Machine-learning estimates, not calculations

baddeleyite-type HfO2, Mg atom occupying a Hf lattice site neighboring an O self-interstitial (Mg_Hf–O_i) | surrogate HSE (remark: shallow levels aren't counted) | E(+/0) - E_VBM: 0.83 eV